Surrogate-model predictions

{"compound": "Cmcm TiSi2(001) on P63mc CdS(10-10)", "method": "ML-r²SCAN+rVV10", "remark": "this method failed a lab check: work of separation", "interfacial work of separation [J/m2]": 0.98}
{"compound": "Ni (100) [Fm-3m]/CaIn2P2 (0001) [P63/mmc]", "method": "ML-r²SCAN+rVV10", "remark": "this method failed a lab check: work of separation", "interfacial work of separation [J/m2]": 2.51}
{"compound": "I4/mmm In(101) on P-3m1 Ag2F(01-11)", "method": "ML-r²SCAN+rVV10", "interfacial work of separation [J/m2]": 1.28}
{"compound": "P-6m2 TaN(10-10) on Fd-3m LuIr2(110)", "method": "ML-r²SCAN+rVV10", "interfacial work of separation [J/m2]": 2.94}
{"compound": "R-3m NaLuS2(10-14) on Pnma LaInO3(100)", "method": "ML-r²SCAN+rVV10", "interfacial work of separation [J/m2]": 1.08}
{"compound": "P4132 Ta3Al2C(100) on Fm-3m Rb2O(110)", "method": "ML-r²SCAN+rVV10", "remark": "this method failed a lab check: work of separation", "interfacial work of separation [J/m2]": 1.85}
{"compound": "P-3m1 ZrTe2(0001) on Pnma IrSi(011)", "method": "ML-r²SCAN+rVV10", "interfacial work of separation [J/m2]": 0.68}
{"compound": "BaNiO3 (10-10) [P63/mmc]/Mg2PN3 (100) [Cmc21]", "method": "ML-r²SCAN+rVV10", "interfacial work of separation [J/m2]": 1.15}
{"compound": "C2/m TaSb2(10-1) on R-3m Bi(01-12)", "method": "ML-r²SCAN+rVV10", "interfacial work of separation [J/m2]": 0.54}
{"compound": "CdO (100) [Fm-3m]/BaTiO3 (110) [P4mm]", "method": "ML-r²SCAN+rVV10", "interfacial work of separation [J/m2]": 1.12}
{"compound": "FePt (001) [P4/mmm]/KMgF3 (110) [Pm-3m]", "method": "ML-r²SCAN+rVV10", "remark": "this method failed a lab check: work of separation", "interfacial work of separation [J/m2]": 0.68}
{"compound": "Im-3m Nb(110) on P4/mbm Hf3Ge2(100)", "method": "ML-r²SCAN+rVV10", "interfacial work of separation [J/m2]": 3.6}
{"compound": "Pt (100) [Fm-3m]/YbIn (110) [Pm-3m]", "method": "ML-r²SCAN+rVV10", "interfacial work of separation [J/m2]": 4.35}
{"compound": "Lu2Si2O7 (110) [C2/m]/CdO (100) [Fm-3m]", "method": "ML-r²SCAN+rVV10", "interfacial work of separation [J/m2]": 1.22}
{"compound": "Im-3m Nb(110) on R32 Ni3S2(01-12)", "method": "ML-r²SCAN+rVV10", "interfacial work of separation [J/m2]": 3.51}
{"compound": "PbS (111) [Fm-3m]/BaAgSb (0001) [P63/mmc]", "method": "ML-r²SCAN+rVV10", "interfacial work of separation [J/m2]": 0.76}